{"formula": "MnCu6Zn", "sg": "P-6m2", "case": "(11-21) surface", "xc": "ML-DFT (r2SCAN)", "surface energy [J/m²]": 1.52}
{"formula": "SrIn2Se2S2", "sg": "Cccm", "xc": "ML-r2SCAN+rVV10 and HSE06", "static permittivity": 10.2}
{"formula": "La₂SiO₅(101̄) grown on BiOI(001)", "xc": "ML-r2SCAN+rVV10", "remark": "this method failed a lab check", "work of separation [J/m²]": 0.31}
{"formula": "1L-SnSe₂/Pb(111) interface", "xc": "ML-r2SCAN+rVV10", "unrelaxed work of separation [J/m²]": 0.63}